Machine-learning estimates, not calculations

According to ML-r²SCAN, vanadium migration by the interstitial mechanism in LiTaO3 (R3c) (rhombohedral, charge +5) has a migration barrier of 2.77 eV. According to ML-estimated r²SCAN, vacancy-assisted diffusion of substitutional Sb on Y sites in yttrium oxyfluoride (R-3m) (rhombohedral, singly negative) has a migration barrier of 3.41 eV. At the ML-r²SCAN level, vacancy-assisted diffusion of substitutional Bi on Si sites in silicon carbide (P6<sub>3</sub>mc) (4H, triply positive) shows a migration barrier of 6.02 eV. According to ML-estimated r²SCAN, W hopping between interstitial positions in strontium titanate (I4/mcm) (tetragonal, triply positive) has a migration barrier of 2.53 eV. At the ML-estimated r²SCAN level, vacancy-assisted diffusion of substitutional N on S sites in zinc sulfide (F-43m) (zinc-blende, singly positive) shows a migration barrier of 2.06 eV. According to ML-estimated r²SCAN, Co hopping between interstitial positions in lanthanum aluminate (R-3c) (rhombohedral, net charge 0) has a migration barrier of 1.44 eV. According to ML-estimated HSE, Cr hopping between interstitial positions in boron nitride (F-43m) (zinc-blende, doubly positive) has a migration barrier of 2.48 eV. According to ML-estimated HSE, N migration by the vacancy mechanism in HfO2 (Pca21) (polar orthorhombic, on O's site, paired with a vacancy of O, charge -1) has a migration barrier of 3.02 eV. According to ML-r²SCAN, vacancy-assisted diffusion of substitutional Cl on O sites in zirconium silicate (I4<sub>1</sub>/amd) (zircon-type, triply positive) has a migration barrier of 2.81 eV. At the ML-predicted r²SCAN level, Co hopping between interstitial positions in germanium dioxide (P3<sub>1</sub>21) (α-quartz, triply positive) shows a migration barrier of 0.44 eV. According to ML-r²SCAN, He hopping between interstitial positions in silver (Fm-3m) (fcc) has a migration barrier of 0.12 eV. At the ML-predicted r²SCAN level, Pt hopping between interstitial positions in carbon (Fd-3m) (diamond-cubic, doubly positive) shows a migration barrier of 4.39 eV. At the surrogate r²SCAN level, Zr hopping between interstitial positions in lanthanum oxide (P-3m1) (hexagonal, doubly positive) shows a migration barrier of 1.7 eV. According to ML-predicted r²SCAN, C migration by the vacancy mechanism in In2O3 (Ia-3) (bixbyite, on O's site, paired with a vacancy of O, charge 0) has a migration barrier of 1.93 eV. According to ML-predicted r²SCAN, S hopping between interstitial positions in indium phosphide (F-43m) (zinc-blende, doubly negative) has a migration barrier of 1.08 eV. According to ML-predicted r²SCAN, C migration by the interstitial mechanism in CdTe (F-43m) (zinc-blende, charge -2) has a migration barrier of 0.86 eV. According to ML-r²SCAN, Fe migration by the interstitial mechanism in TiO2 (I41/amd) (anatase, charge +4) has a migration barrier of 0.99 eV. According to ML-estimated r²SCAN, Pt hopping between interstitial positions in calcium fluoride (Fm-3m) (fluorite-type, doubly positive) has a migration barrier of 2.25 eV. According to ML-r²SCAN, Sb hopping between interstitial positions in alumina (C2/m) (θ-phase, singly positive) has a migration barrier of 0.46 eV. According to estimated HSE, In hopping between interstitial positions in tungsten diselenide (P6<sub>3</sub>/mmc) (bulk 2H, singly positive) has a migration barrier of 1.55 eV. At the ML-estimated HSE level, vacancy-assisted diffusion of substitutional Ag on Sn sites in tin dioxide (P4<sub>2</sub>/mnm) (rutile, net charge -6) shows a migration barrier of 2.12 eV. At the estimated r²SCAN level, vacancy-assisted diffusion of substitutional Ge on Ir sites in iridium (Fm-3m) (fcc) shows a migration barrier of 2.14 eV. At the estimated r²SCAN level, N hopping between interstitial positions in zinc telluride (F-43m) (zinc-blende, singly positive) shows a migration barrier of 0.88 eV. At the ML-HSE level, Zr hopping between interstitial positions in gallium phosphide (F-43m) (zinc-blende, net charge +4) shows a migration barrier of 2.4 eV.